Estimated by a model fitted to DFT

{"formula": "wurtzite AlN", "sg": "P63mc", "case": "Mo–N defect pair (Mo_Al–N_i)", "xc": "estimated HSE06 hybrid DFT", "remark": "shallow levels aren't counted", "(-2/-3) charge transition level above the VBM [eV]": 5.34}